the interface between Zr3Au and InAs(110) was studied in ML-DFT (r2SCAN), where its interface energy equals -0.60 J/m².
the interface between YAu and Si(110) was studied in ML-DFT (r2SCAN), where its interface energy equals 0.38 J/m².
the interface between TaMoN and Si(111) was studied in ML-DFT (r2SCAN), where its interface energy equals 0.43 J/m².
the interface between PtSi and GaSb(110) was studied in ML-DFT (r2SCAN), where its interface energy equals 0.47 J/m².
the interface between Ta5B6 and CdS(0001) was studied in ML-DFT (r2SCAN), where its interface energy equals 1.14 J/m².
Within ML-DFT (r2SCAN), Lu on InAs(001) is found to have an interface energy of -2.84 J/m².
the interface between Ta2Ni and InAlAs2(110) was studied in ML-DFT (r2SCAN), where its interface energy equals 0.92 J/m².
Within ML-DFT (r2SCAN), the interface between NbCr2 and Ga2AsP(110) is found to have an interface energy of 0.66 J/m².
Within ML-DFT (r2SCAN), ScPd3 on BAs(001) is found to have an interface energy of 0.58 J/m².
Within ML-DFT (r2SCAN), CaMg2 on BP(001) is found to have an interface energy of -0.01 J/m².
the interface between NiSi and InAlP2(110) was studied in ML-DFT (r2SCAN), where its interface energy equals 1.29 J/m².
Within ML-DFT (r2SCAN), the interface between ScGa2 and Ga2AsSb(001) is found to have an interface energy of 0.46 J/m².